Bi1 F6 Rh1 (space group P1) by ML-DFT (r2SCAN) -> effective mass of a hole (m*_h) 7 m₀